Estimated by a model fitted to DFT

* film of CoSi(110) (P2<sub>1</sub>3) on YbHg(110) (Pm-3m): estimated r2SCAN+rVV10 work of interfacial separation 2.5 J/m2
* film of InP(110) (F-43m) on AlAs(110) (F-43m): estimated r2SCAN+rVV10 work of interfacial separation 1.91 J/m2
* film of LaSn<sub>3</sub>(100) (Pm-3m) on TiSe(10-10) (P6<sub>3</sub>/mmc): estimated r2SCAN+rVV10 work of interfacial separation 1.07 J/m2
* Pnnm NiSb2(010) on Pm-3m Cu3Au(110): estimated r2SCAN+rVV10 work of interfacial separation 2.19 J/m2
* P63/mcm Zr5Ge3(10-10) on Fd-3m LaPt2(110): estimated r2SCAN+rVV10 work of interfacial separation 3.86 J/m2
* film of SiTe<sub>2</sub>(10-10) (P-3m1) on NaInS<sub>2</sub>(10-11) (R-3m): estimated r2SCAN+rVV10 (remark: this method failed a lab check: work of separation) work of interfacial separation 0.26 J/m2
* film of WSi<sub>2</sub>(101) (I4/mmm) on LaZn(110) (Pm-3m): estimated r2SCAN+rVV10 work of interfacial separation 2.85 J/m2
* Rh(001) on NiGe(011) (MnP structure): estimated r2SCAN+rVV10 (remark: this method has passed no lab check, and failed one on pairs that react) work of separation (WoS) 3.73 J/m2
* film of NdPt<sub>2</sub>(111) (Fd-3m) on HoTl(111) (Pm-3m): estimated r2SCAN+rVV10 work of interfacial separation 3.46 J/m2
* film of V<sub>2</sub>B<sub>3</sub>(010) (Cmcm) on V<sub>6</sub>Si<sub>5</sub>(110) (Ibam): estimated r2SCAN+rVV10 work of interfacial separation 4.55 J/m2
* Pm-3m NbRh3(110) on I4/m Zr5Te4(100): estimated r2SCAN+rVV10 work of interfacial separation 2.49 J/m2
* Immm Nb3B4(001) on I4/mcm Ta2B(211): estimated r2SCAN+rVV10 work of interfacial separation 5.05 J/m2
* film of PtCoO<sub>2</sub>(01-12) (R-3m) on CuAlS<sub>2</sub>(110) (I-42d): estimated r2SCAN+rVV10 (remark: this method failed a lab check: work of separation) work of interfacial separation 1.14 J/m2
* film of GeTe(100) (Fm-3m) on Li<sub>3</sub>As(10-11) (P6<sub>3</sub>/mmc): estimated r2SCAN+rVV10 work of interfacial separation 0.94 J/m2
* Fm-3m Pt(110) on R-3m RbLuSe2(10-14): estimated r2SCAN+rVV10 (remark: this method failed a lab check: work of separation) work of interfacial separation 1.56 J/m2
* film of SnS(100) (Pnma) on VFeSb(110) (F-43m): estimated r2SCAN+rVV10 work of interfacial separation 1.29 J/m2
* film of Li(110) (Im-3m) on TiIr<sub>3</sub>(110) (Pm-3m): estimated r2SCAN+rVV10 work of interfacial separation 3.38 J/m2
* film of NdHg(110) (Pm-3m) on Pt<sub>5</sub>Se<sub>4</sub>(001) (P2<sub>1</sub>/c): estimated r2SCAN+rVV10 work of interfacial separation 2.34 J/m2
* P6/mmm BaAg5(0001) on P-3m1 CaMg2N2(0001): estimated r2SCAN+rVV10 (remark: this method failed a lab check: work of separation) work of interfacial separation 1.15 J/m2
* film of InNbO<sub>4</sub>(110) (P2/c) on GdAlO<sub>3</sub>(100) (Pnma): estimated r2SCAN+rVV10 work of interfacial separation 1.95 J/m2
* film of SiS<sub>2</sub>(110) (Ibam) on Ba<sub>2</sub>HfS<sub>4</sub>(001) (I4/mmm): estimated r2SCAN+rVV10 work of interfacial separation 0.25 J/m2
* film of BiTi<sub>8</sub>O<sub>7</sub>(010) (Cmmm) on TaIr<sub>3</sub>(100) (Pm-3m): estimated r2SCAN+rVV10 work of interfacial separation 3.59 J/m2
* film of PdHg(110) (P4/mmm) on Mo<sub>2</sub>N(100) (I4<sub>1</sub>/amd): estimated r2SCAN+rVV10 work of interfacial separation 2.77 J/m2
* film of Sn(101) (I4<sub>1</sub>/amd) on Co<sub>2</sub>FeGa(100) (Fm-3m): estimated r2SCAN+rVV10 work of interfacial separation 2.92 J/m2
* film of PtSi(011) (Pnma) on KH(100) (Fm-3m): estimated r2SCAN+rVV10 (remark: this method failed a lab check: work of separation) work of interfacial separation 1 J/m2
* film of ZnO(11-20) (P6<sub>3</sub>mc) on CaNb<sub>2</sub>O<sub>6</sub>(100) (Pbcn): estimated r2SCAN+rVV10 work of interfacial separation 1.22 J/m2
* film of CuAlO<sub>2</sub>(01-12) (R-3m) on NaI(100) (Fm-3m): estimated r2SCAN+rVV10 work of interfacial separation 0.37 J/m2
* film of NiSi<sub>2</sub>(111) (Fm-3m) on Ti<sub>3</sub>O(0001) (P-31c): estimated r2SCAN+rVV10 work of interfacial separation 3.92 J/m2
* film of Pt<sub>3</sub>Ge(101) (I4/mcm) on LiNbO<sub>2</sub>(0001) (P6<sub>3</sub>/mmc): estimated r2SCAN+rVV10 (remark: this method failed a lab check: work of separation) work of interfacial separation 1.29 J/m2
* Ia-3 Gd2O3(110) on F-43m SiGe(110): estimated r2SCAN+rVV10 work of interfacial separation 1.78 J/m2
* P63/mmc NiSb(0001) on I41/amd ScVO4(100): estimated r2SCAN+rVV10 (remark: this method failed a lab check: work of separation) work of interfacial separation 1.39 J/m2
* film of AgGaTe<sub>2</sub>(101) (I-42d) on Ta<sub>2</sub>O<sub>5</sub>(100) (C2/c): estimated r2SCAN+rVV10 work of interfacial separation 0.34 J/m2